Estimates, from a fitted model

ML-estimated electron effective mass [m₀]
aluminum gallium antimonide (AlGaSb2) (F-43m) | 0.107
Zn2Ge | 0.140
magnesium cadmium sulfide (Mg0.94Cd0.06S) | 0.405
Ca2MgP2 | 0.435
As1.92P0.08O3 | 1.19
cadmium tin antimonide (CdSnSb2) | 0.0188
DyTeBr | 0.72
RbAlP2O7 | 0.54
NdTeI | 0.83
CaTi0.9Si0.1O3 | 1.07
copper cesium chloride (Cu0.85Cs0.15Cl) | 0.465
Li3Al5CuSe10 | 0.321
lanthanum dichloride | 2.53
I-42d AsCuS2 | 0.65
GdP4HO12 | 18.1
terbium aluminum zinc oxide (TbAlZnO4) | 0.446